According to ML-r2SCAN, Li<sub>13</sub>V<sub>3</sub>Te<sub>6</sub>I<sub>23</sub> in I4/m, #87 has a ΔE<sub>f</sub> of -0.96 eV/atom.
At the ML-r²SCAN+rVV10 level, YbHgSn<sub>2</sub>Bi<sub>2</sub> in P-3m1, #164 shows a ΔE<sub>f</sub> of -0.21 eV/atom.